These calculated values have been blurred a little, so none is exact

monoclinic HfO2, nearest-neighbor Y(Hf)–S(O) pair by approximate HSE06 (remark: S_O–Y_Hf(+7) may not be converged; S_O(+8) may not be converged; a level of S_O–Y_Hf may be missing) -> binding energy of the complex (positive if bound) for (S(O)–Y(Hf))⁺⁷ formed from S(O)⁺⁸ + Y(Hf)⁻¹ 1.75 eV